# Neural-network predictions for materials that may not exist (not simulated directly)

Q: What does ML-r²SCAN+rVV10 give for the Cr (110)/scheelite-type HfGeO$_{4}$ (112) interface (remark: this method failed a lab check)?
A: The reversible work per unit area to separate the interface into two free surfaces is 2.64 J m⁻².